ML-r2SCAN predicts that Er3Si5 on 4H-SiC(000-1) has an interfacial energy per unit area (γ$_{int}$) of 1.36 J m-2.
ML-r2SCAN gives HfSi on ZnO(0001) an interfacial energy per unit area (γ$_{int}$) of -2.34 J m-2.
ML-r2SCAN gives the interface between YZn$_{12}$ and β-Ga$_2$O$_3$(001) an interfacial energy per unit area (γ$_{int}$) of 0.04 J m-2.
ML-r2SCAN predicts that the interface between V and AlGaAs$_2$(001) has an interfacial energy per unit area (γ$_{int}$) of 0.43 J m-2.
ML-r2SCAN predicts that the interface between OsO$_2$ and GaN(10$\bar{1}$0) has an interfacial energy per unit area (γ$_{int}$) of 0.21 J m-2.
ML-r2SCAN gives the interface between YPt$_3$ and GaSb(110) an interfacial energy per unit area (γ$_{int}$) of 0.07 J m-2.
ML-r2SCAN gives the interface between Ni$_2$Ga$_3$ and Ge(111) an interfacial energy per unit area (γ$_{int}$) of 0.92 J m-2.
ML-r2SCAN gives Ti2Pd3 on 4H-SiC(000-1) an interfacial energy per unit area (γ$_{int}$) of 1.50 J m-2.